Surrogate-model predictions

ML-predicted hybrid DFT (HSE06) run on HfO2 (Pca21), Ba on Hf's site next to N on O's site finished: E_bind for neutral defects (positive means attraction) = 2.38 eV
estimated hybrid DFT (HSE06) run on alpha-quartz SiO2 (P3221), Li on Si's site next to Y on Si's site finished: E_bind for (Li_Si-Y_Si)⁰ from Li_Si⁰ + Y_Si⁰ (positive means attraction) = 3.28 eV
ML-estimated hybrid DFT (HSE06) run on 2H-WSe2 (P63/mmc), Fe on W's site next to a vacancy of W finished: E_bind for (Fe_W-V_W)⁰ from Fe_W⁰ + V_W⁰ (positive means attraction) = 0.44 eV
ML-hybrid DFT (HSE06) run on rutile SnO2 (P42/mnm), arsenic diffusing interstitially, q = -1 finished: migration barrier = 0.9 eV
ML-estimated hybrid DFT (HSE06) run on InGaZnO4 (P2/m), Mg_Zn–Sc_In pair, alloy with ordered site occupancy finished: E_bind for (Mg_Zn-Sc_In)⁺ from Mg_Zn⁰ + Sc_In⁺ (positive means attraction) = 0.02 eV
ML-hybrid DFT (HSE06) run on zinc-blende GaAs (F-43m), interstitial Co next to interstitial Li (remark: shallow levels aren't counted) finished: (0/2+) defect level above the top of the valence band = 1.26 eV
ML-hybrid DFT (HSE06) run on wurtzite GaN (P63mc), Hf on Ga's site next to Lu on Ga's site finished: E_bind for neutral defects (positive means attraction) = 0.07 eV
ML-hybrid DFT (HSE06) run on zinc-blende ZnS (F-43m), interstitial N next to interstitial O (remark: shallow levels aren't counted) finished: (0/+) defect level below the bottom of the conduction band = 2.2 eV
ML-predicted DFT (r2SCAN) run on 3C-SiC (F-43m), diffusion of the In_Si-V_Si complex, q = -2 finished: migration barrier = 3.87 eV
surrogate hybrid DFT (HSE06) run on alpha-Al2O3, Zr_Al–Co_i pair finished: E_bind for (Zr_Al-Co_i)⁺ from Zr_Al⁰ + Co_i⁺ (positive means attraction) = 0.73 eV
surrogate hybrid DFT (HSE06) run on diamond cubic Si (Fd-3m), Cl on Si's site next to interstitial Mn (remark: shallow levels aren't counted) finished: (0/+) defect level above the top of the valence band = 0.76 eV
surrogate hybrid DFT (HSE06) run on bixbyite In2O3 (Ia-3), diffusion of the Cd_In-V_In complex, q = -4 finished: migration barrier = 2.06 eV
surrogate DFT (r2SCAN) run on zinc blende CdTe (F-43m), ruthenium diffusing interstitially, q = +2 finished: migration barrier = 0.94 eV
estimated DFT (r2SCAN) run on fcc Pt (Fm-3m), fluorine diffusing interstitially finished: migration barrier = 1.07 eV
surrogate hybrid DFT (HSE06) run on zinc blende AlAs, Sb_Al–Be_i pair (remark: shallow levels aren't counted) finished: (2+/4+) defect level above the top of the valence band = 0.04 eV
ML-hybrid DFT (HSE06) run on hexagonal La2O3 (P-3m1), Cr_i–Na_i pair finished: E_bind for (Cr_i-Na_i)²⁺ from Cr_i⁺ + Na_i⁺ (positive means attraction) = 0.01 eV
surrogate DFT (r2SCAN) run on bixbyite Sc2O3 (Ia-3), tungsten diffusing interstitially, q = +1 finished: migration barrier = 2.2 eV
ML-predicted hybrid DFT (HSE06) run on ordered Hf0.5Zr0.5O2 (Pc), As_O–V_Zr pair, alloy with ordered site occupancy finished: E_bind for (As_O-V_Zr)³⁻ from As_O⁺ + V_Zr⁴⁻ (positive means attraction) = 2.74 eV
ML-estimated DFT (r2SCAN) run on Rh (Fm-3m), Y migration by the vacancy mechanism, fcc, on Rh's site, paired with a vacancy of Rh finished: migration barrier = 2.07 eV
estimated hybrid DFT (HSE06) run on diamond (C), Bi_C–P_C pair (remark: shallow levels aren't counted) finished: (+/2+) defect level above the top of the valence band = 1.92 eV
ML-hybrid DFT (HSE06) run on diamond-cubic Ge, V_Ge–Cu_i pair finished: E_bind for (V_Ge-Cu_i)⁰ from V_Ge⁻ + Cu_i⁺ (positive means attraction) = 1.17 eV
ML-estimated DFT (r2SCAN) run on wurtzite ZnO (P63mc), argon diffusing interstitially, q = 0 finished: migration barrier = 0.84 eV
ML-predicted DFT (r2SCAN) run on TiO2 (P42/mnm), Fe migration by the vacancy mechanism, rutile, on Ti's site, paired with a vacancy of Ti, charge 0 finished: migration barrier = 1.85 eV
ML-hybrid DFT (HSE06) run on rutile GeO2 (P42/mnm), As_O–Ca_Ge pair finished: E_bind for (As_O-Ca_Ge)³⁻ from As_O⁻ + Ca_Ge²⁻ (positive means attraction) = -0.92 eV
estimated hybrid DFT (HSE06) run on zinc blende Si0.5Ge0.5, Bi_Si–C_Ge pair, alloy with ordered site occupancy (remark: shallow levels aren't counted) finished: (0/+) defect level above the top of the valence band = 0.8 eV
ML-DFT (r2SCAN) run on zinc blende BN (F-43m), chromium diffusing interstitially, q = +2 finished: migration barrier = 2.57 eV
ML-hybrid DFT (HSE06) run on monoclinic ZrO2 (P21/c), N_O–Fe_i pair finished: E_bind for E_F = E_v + E_g/2 (positive means attraction) = 0.85 eV
ML-estimated hybrid DFT (HSE06) run on MgO (Fm-3m), P_Mg–V_O pair finished: E_bind for neutral defects (positive means attraction) = 1.04 eV
ML-estimated DFT (r2SCAN) run on zircon-type ZrSiO4 (I41/amd), silver diffusing interstitially, q = 0 finished: migration barrier = 0.06 eV
ML-predicted hybrid DFT (HSE06) run on beta-Ga2O3, Ag_Ga–Ga_i pair finished: E_bind for neutral defects (positive means attraction) = 7.08 eV
ML-predicted hybrid DFT (HSE06) run on 2H-AlN, Cl_N–Fe_Al pair finished: E_bind for (Cl_N-Fe_Al)⁰ from Cl_N⁺ + Fe_Al⁻ (positive means attraction) = 1.54 eV
surrogate hybrid DFT (HSE06) run on antiferrodistortive SrTiO3, Mg_Ti–Cr_i pair finished: E_bind for (Mg_Ti-Cr_i)⁰ from Mg_Ti²⁻ + Cr_i²⁺ (positive means attraction) = 0.46 eV